To the reader: each result here is what a machine-learned model estimates the named functional would give, not a calculation or measurement. Some random noise has been added.

For an interface between Pb (fcc) and Si(111) containing interstitial Nb (remark: an idealized interface), estimated r2SCAN gives the dopant segregation energy as about -1.1 eV.
The table lists the estimated r2SCAN segregation energy (minimum dopant energy over interface sites minus its energy within the semiconductor) for the Ru_i defect where NbGe2 (CrSi2 type) meets Si(110) (remark: an idealized interface) as -2.5 eV.
For the Hf interstitial at the interface of amorphous Al2Si2O7 on Ge(001) (remark: an idealized interface; a learned potential made the glass), the segregation energy (negative when the best interface site is more stable than a site inside the semiconductor) at the estimated r2SCAN level of theory is -5.4 eV.
In this work, the segregation energy (dopant energy at the best interface site minus that inside the semiconductor) for HfGe (FeB type) on Si(001) with the S_Si substitutional defect at the interface (remark: an idealized interface) at the estimated r2SCAN level is -2.4 eV.
The estimated r2SCAN data give the dopant segregation energy (best interface site relative to the semiconductor interior, negative if the interface is preferred) for the Be-on-Si substitution placed at the HfGe2-on-Si(110) interface (remark: an idealized interface) as -1.75 eV.
The value we adopt for the estimated r2SCAN bulk-to-interface segregation energy of the B interstitial at the plane of contact between NbGe2 and Si(110) (remark: an idealized interface) is about -3.8 eV.
Q: What is the estimated r2SCAN solute segregation energy (energy with the dopant at its preferred interface site less that with it in the semiconductor) for the F interstitial at the Si(001) face beneath a layer of Ni (remark: an idealized interface)? A: -1.52 eV.
The table lists the estimated r2SCAN segregation energy (best interface site versus semiconductor bulk, negative values favour pile-up) for an extra Al atom between lattice sites sitting between the Os film and the Si(001) surface (remark: an idealized interface) as -2.63 eV.
System: the Al_i defect at the boundary between Ge(110) and a film of Os (remark: an idealized interface); functional: estimated r2SCAN; energy of segregation (dopant at the optimal interface site minus dopant in the semiconductor): about -2.8 eV.
What does estimated r2SCAN give for the bulk-to-interface segregation energy of In occupying one Si site at the junction of FeB4 and Si(110) (remark: an idealized interface)? -1.14 eV.
What does estimated r2SCAN give for the segregation energy per atom (most stable interface position minus a position inside the semiconductor) of the B interstitial at the interface between HfB2 and Si(001) (remark: an idealized interface)? -3.55 eV.
Going by estimated r2SCAN, the bulk-to-interface segregation energy for vanadium at an interstitial site at the junction of CoSi (FeSi type) and Si(111) (remark: an idealized interface) should be -1.78 eV.
Estimated segregation energy for Zn occupying one Ge site at the junction of Pt3Si and Ge(111) (remark: an idealized interface) (estimated r2SCAN): about -0.8 eV.
What does estimated r2SCAN give for the interface segregation energy (referenced to the dopant inside the semiconductor, negative if the best interface site attracts it) of an extra S atom between lattice sites located at the Si(111)/Hf3Si2 (U3Si2 type) boundary (remark: an idealized interface)? -2.24 eV.
If estimated r2SCAN is used for the Nb3Ga2 (relaxed from COD 1523839)/Si(110) interface with substitutional As on the Si site (remark: an idealized interface), the resulting energy of segregation (dopant at the optimal interface site minus dopant in the semiconductor) is -0.7 eV.
What does estimated r2SCAN give for the interfacial segregation energy of an extra C atom between lattice sites at the interface that Si(110) forms with Ti3Pt5 (remark: an idealized interface)? -1.1 eV.
